Surrogate-model predictions

formula & functional & remark & W_sep [J/m^2] \\
\hline
CuAl2-structured W2B (101)–Ca (111) interface & ML-r2SCAN+rVV10 & this method has passed no lab check, and failed one on pairs that react & 2.59 \\
Pnma PdSi (101) on a P4/mbm YB4 (100) substrate & ML-r2SCAN+rVV10 & - & 2.49 \\
Im-3m Na (110) on a Fm-3m Co (111) substrate & ML-r2SCAN+rVV10 & - & 1.51 \\
P63/mmc TaS2(0001) on P63/mmc Zr3Al3C5(0001) & ML-r2SCAN+rVV10 & - & 2.97 \\